# Machine-learning estimates for possibly hypothetical materials (not calculations)

Calculations on Rb6NaTi2Si10BiO29 (I4mm) with ML-DFT (r2SCAN) yield an incompressibility of 55 GPa.
Calculations on W2OF8 (P1) with ML-r2SCAN+U+rVV10 yield an incompressibility of 25 GPa.
With ML-DFT (r2SCAN), we obtain for Mn2ZrGe (P21/c) an incompressibility of 96 GPa.
With ML-r2SCAN+rVV10, we obtain for orthorhombic AgCuHfLaCsSe5 (Pmm2, #25) an incompressibility of 38 GPa.
With ML-r2SCAN+rVV10, we obtain for tetragonal magnesium mercury zinc selenide MgHg2ZnSe4 (I-42m, #121) an incompressibility of 55 GPa.
With ML-DFT-PBEsol, we obtain for monoclinic MnIr11Co24 intermetallic (P2/m, #10) an incompressibility of 275 GPa.
With ML-DFT (r2SCAN), we obtain for RaGaF5 (P21) an incompressibility of 49 GPa.
With ML-DFT (r2SCAN), we obtain for orthorhombic Zr2Ti3In3 intermetallic (Pmmn, #59) an incompressibility of 100 GPa.
Calculations on O5Pd2As (I4/mcm) with ML-DFT (r2SCAN) yield an incompressibility of 135 GPa.
With ML-r2SCAN+rVV10, we obtain for orthorhombic In4Bi3Ac intermetallic (Pmmm, #47) an incompressibility of 48 GPa.
With ML-r2SCAN+U, we obtain for LaCu3Mn4O12 (Im-3) an incompressibility of 216 GPa.
Calculations on tetragonal Ca2PtMg7 intermetallic (P-4m2, #115) with ML-DFT (r2SCAN) yield an incompressibility of 39 GPa.
With ML-DFT (r2SCAN), we obtain for orthorhombic titanium manganese germanide Ti4Mn2Ge5 (Ibam, #72) an incompressibility of 118 GPa.
With ML-DFT (r2SCAN), we obtain for SrYAl2Zn4In2Ga2 (P1) an incompressibility of 65 GPa.
Calculations on tetragonal Nb2MoPd intermetallic (P4/nmm, #129) with ML-DFT (r2SCAN) yield an incompressibility of 206 GPa.
With ML-r2SCAN+rVV10, we obtain for rhombohedral strontium lanthanum yttrium telluride Sr4LaYTe6 (R-3m, #166) an incompressibility of 44 GPa.
Calculations on rhombohedral lanthanum yttrium bismuth antimonide LaY7Bi4Sb4 (R-3m, #166) with ML-r2SCAN+rVV10 yield an incompressibility of 61 GPa.
With ML-DFT (r2SCAN), we obtain for hexagonal V2LiCAs2 (P6_3/mcm, #193) an incompressibility of 95 GPa.
With ML-r2SCAN+rVV10, we obtain for Hg(NO3)(OH) (P21/c) an incompressibility of 34 GPa.
Calculations on rhombohedral copper tantalum oxide Cu3TaO6 (R-3, #148) with ML-DFT (r2SCAN) yield an incompressibility of 158 GPa.
With ML-DFT (r2SCAN), we obtain for cubic HfNi4Ca intermetallic (F-43m, #216) an incompressibility of 147 GPa.
Calculations on orthorhombic Cs4CaSi2Pb (Imma, #74) with ML-DFT (r2SCAN) yield an incompressibility of 13 GPa.
Calculations on cubic titanium nickel scandium selenide Ti3NiSc2Se (Fd-3m, #227) with ML-DFT (r2SCAN) yield an incompressibility of 105 GPa.
With ML-DFT (r2SCAN), we obtain for tetragonal Zn2Ni6SnGe7Au4 (P-4m2, #115) an incompressibility of 127 GPa.